ML-r2SCAN predicts that MgGe₂Sb₃O₇ (#8) has a bulk modulus of 48.8 GPa. ML-r²SCAN+rVV10 gives BaAg₂SnS₄ (#23) a mean lattice thermal conductivity with one isotope of each element at 300 K by the Boltzmann equation in r2SCAN of 0.87 W/(m K).